Properties predicted by machine learning (not calculations)

We ran ML-DFT-r2SCAN on the α-Ga2O3 (0001)/VNi2 interface and found that its interface energy E_int is 0.7 J/m^2.
We ran ML-DFT-r2SCAN on BaYO(BO3) [P3121] (at 300 K) and found that its κ_lat without phonon-isotope scattering is 1.8 W m-1 K-1.